ScTi3Se6 (space group R-3) by ML-r2SCAN => reflectance at 650 nm 34 %
alpha-Zr2N2S by ML-HSE06 => R (below Eg) 0.23
AgAuInGaO4 (space group P2_1/m) by ML-DD-r2SCANH with spin-orbit coupling => bandgap difference (lowest direct − fundamental, DD-r2SCANH) 0.58 eV
Ba5Bi3BSb2O8 (space group P-1) by ML-r2SCAN => energy of zero-point lattice vibrations 49 meV per atom